Estimated by a model fitted to DFT

Mg on Si's site next to S on C's site in 4H-SiC in P63mc was studied in ML-estimated HSE06 (remark: shallow levels aren't counted), where its (0/+1) defect level above the top of the valence band equals 0.34 eV.